formula & symmetry & functional & predicted bandgap energy [eV] \\
\hline
magnesium gallium sulfide & No. 82 & ML-evGW0 & 4.78 \\
Na$_{24}$H$_{22}$N$_8$O$_8$Zn & No. 2 & ML-DFT-HSE06 & 3.00 \\
MgGa$_4$Se$_7$ & No. 4 & ML-HSEsol & 2.43 \\
K$_2$TeOF$_4$ & No. 144 & ML-DFT-HSE06 & 6.25 \\
Y$_3$InTe$_6$ & No. 146 & ML-DFT-HSE06 & 1.05 \\
Sc$_3$AsSe$_3$ & No. 8 & an ML model of an optimally tuned hybrid with spin-orbit coupling & 0.84 \\
Rb$_3$Sn$_2$NpS$_6$ & No. 10 & ML-DFT-HSE06 & 0.44 \\
YGa$_{12}$H$_{12}$ & No. 15 & ML-DFT-HSE06 & 0.00 \\
B$_6$O$_3$N$_4$ & No. 43 & ML-G0W0 with spin-orbit coupling & 6.90 \\
Gd$_4$MgO$_9$ & No. 13 & ML-DFT-HSE06 & 4.95 \\
GaTeBr & No. 156 & ML-DFT-HSE06 & 2.43 \\
Nb$_3$VO$_8$ & No. 15 & ML-DFT-HSE06 & 0.55 \\